However they are worded, all statements below give machine-learned estimates of the named method's results, not calculations or measurements. Some random noise has been added.

The surrogate hybrid DFT (HSE06) functional places the pair binding energy (energy cost of separating the pair) for neutral defects for the Si_O-In_Sn associate in α-tin monoxide at 0.0 eV.
The neutral binding energy (referenced to the two isolated neutral defects, positive if pairing is favoured) obtained with surrogate hybrid DFT (HSE06) for the Ba-on-Mo substitution adjacent to an adsorbed W atom in 1L-MoS$_{2}$ is 7.5 eV.
The surrogate hybrid DFT (HSE06) functional places the binding energy (positive if they attract) (between neutral defects) for Ta on Al's site next to interstitial W in α-Al2O3 (R-3c) at 2.26 eV.
If surrogate hybrid DFT (HSE06) is used for the S_i-Zr_B associate in h-boron nitride, the resulting complex binding energy for neutral pair from neutral constituents (positive if bound) is 4.73 eV.
For Sr on Ga's site next to interstitial B in β-Ga2O3 (C2/m), we find the surrogate hybrid DFT (HSE06) pairing energy (neutral defects, > 0 is attractive) to be 4.3 eV.
Applied to an antimony–carbon defect pair (Sb_C–C_i) in 4H-silicon carbide, surrogate hybrid DFT (HSE06) gives the complex binding energy (neutral pair from neutral constituents, positive means attraction) as 1.8 eV.
Question: For the Pt–H complex (Ptᵢ–H_O) in tetragonal GeO₂, what is the association energy (positive if bound) for neutral defects in surrogate hybrid DFT (HSE06)? Answer: 5.1 eV.
Estimated complex binding energy for neutral pair from neutral constituents (energy cost of separating the pair) for a Pd–Cl defect pair (Pdᵢ–Cl_O) in zirconium orthosilicate (I4₁/amd, tetragonal) (surrogate hybrid DFT (HSE06)): about 0.6 eV.
Modelling a germanium substitutional on silicon adjacent to the vanadium interstitial in zircon-type HfSiO₄ with surrogate hybrid DFT (HSE06), one finds that the complex binding energy for neutral pair from neutral constituents (energy released on pairing) is 0.45 eV.
Entry for a complex of substitutional Sb on the Te site and substitutional Se on the Te site in ZnTe: surrogate hybrid DFT (HSE06) pair binding energy (positive if bound) for neutral pair from neutral constituents = about 0.42 eV.
The surrogate hybrid DFT (HSE06) prediction for the binding energy (positive if they attract) (between neutral defects) of the hydrogen–tantalum complex (H_S–Ta_i) in 2H-tungsten disulfide is 1.6 eV.
The binding energy E$_{b}$ for neutral defects (energy cost of separating the pair) obtained with surrogate hybrid DFT (HSE06) for the complex formed by carbon replacing oxygen and a hydrogen interstitial in HfO$_{2}$ (No. 29) is about 3.53 eV.
The surrogate hybrid DFT (HSE06) value of the pairing energy (neutral pair from neutral constituents, isolated defects minus complex) for the Cr–vacancy complex (Cr_W–V_W) in 2H-tungsten disulfide (P6_3/mmc) is about 0.3 eV.
Property: pair binding energy (energy released on pairing) for neutral defects; system: the C_{O}-Ba_{Hf} complex in monoclinic hafnium oxide; surrogate hybrid DFT (HSE06) value: 2.9 eV.
Turning to a defect pair of Mn at an interstitial site and Zn at an interstitial site in zinc blende CdTe (F4̄3m, cubic), the surrogate hybrid DFT (HSE06) pair binding energy (neutral defects, positive if bound) amounts to about 1.6 eV.
The binding energy (neutral pair relative to its separate neutral parts, positive if bound) that surrogate hybrid DFT (HSE06) assigns to the Ta-on-Mo substitution immediately neighbouring substitutional C on the Mo site in 1L-MoS$_{2}$ is about 1.1 eV.
Surrogate hybrid DFT (HSE06) puts the binding energy (positive if they attract) (between neutral defects) for Na on In's site next to interstitial B in CuAu-I ordered InGaAs2 (P-4m2, an ordered alloy) at 2.80 eV.
Density functional theory with surrogate hybrid DFT (HSE06) puts the defect-pair binding energy (all species neutral, positive for attraction) for O occupying one Se site in the first coordination shell of Ag substituting for Mo in 1L-MoSe$_{2}$ at about 0.1 eV.
